Machine-learning estimates, not calculations

{"formula": "zincblende SiC", "case": "boron–chlorine complex (B_C–Cl_Si)", "xc": "ML-estimated HSE06", "remark": "shallow levels aren't counted", "(+/0) CTL above the VBM [eV]": 1.71}
{"formula": "monoclinic ZrO2", "sg": "P21/c", "case": "Be on Zr's site next to N on O's site", "xc": "ML-HSE06", "remark": "shallow levels aren't counted", "(2+/+) CTL above the VBM [eV]": 2.17}
{"formula": "alpha-Al2O3", "case": "zirconium–fluorine complex (Zr_Al–F_i)", "xc": "ML-HSE06", "association energy (positive means attraction) for Zr_Al^+ + F_i^+ ⇌ (Zr_Al–F_i)^2+ [eV]": 0.04}
{"formula": "ferroelectric orthorhombic HfO2", "case": "magnesium–manganese complex (Mg_Hf–Mn_i)", "xc": "estimated HSE06", "association energy (positive means attraction) for Mg_Hf^2- + Mn_i^2+ ⇌ (Mg_Hf–Mn_i)^0 [eV]": 1.64}